Compound	Space group	System	Method	Result
half-Heusler RuTaSb	-	(111) face	ML-r2SCAN meta-GGA	r²SCAN adsorption energy of S -2.63 eV
GaIrTi6	Pm-3	(321) face	an ML model of the study of adsorption in HSE06+D4 (starting from r2SCAN's structures)	adsorption energy ΔE_N calculated with HSE06+D4 -3.24 eV
NiLaB4	Pbam	(211) face	an ML model of the study of adsorption in HSE06+D4 (starting from r2SCAN's structures)	E_ads of OH (HSE06+D4) -1.86 eV
ZrTlPd3	Pm-3m	(111) face	ML-r2SCAN meta-GGA	r²SCAN adsorption energy of S -2.03 eV
RuRaO3	P6_3/mmc	(10-11) face	ML-RPBE	RPBE adsorption energy of H -0.72 eV
BiNi6In3Mn3N4	P-3m1	(01-11) face	ML-BEEF-vdW, on RPBE's structures	BEEF-vdW hydrogen adsorption energy E_ads -0.22 eV
AgYS2	I4_1md	(110) face	an ML model of the study of adsorption in HSE06+D4 (starting from r2SCAN's structures)	E_ads of CO (HSE06+D4) -0.63 eV
AuAg3Sc4	P4/mmm	(110) face	an ML model of the study of adsorption in HSE06+D4 (starting from r2SCAN's structures)	adsorption energy ΔE_H calculated with HSE06+D4 -1.00 eV
SrGeGa	P213	(110) surface	ML-r2SCAN meta-GGA	adsorption energy of OH calculated with the r²SCAN functional -1.59 eV
NbMoPd	P4/nmm	(001) surface	ML-r2SCAN meta-GGA	r²SCAN adsorption energy of O -0.15 eV
BiPbPd	F-43m	(110) face	ML-RPBE	RPBE adsorption energy of CO -0.57 eV
RhPt2CoO5	Imm2	(001) face	an ML model of the study of adsorption in HSE06 (starting from r2SCAN's structures)	E_ads of CO (HSE06) -1.84 eV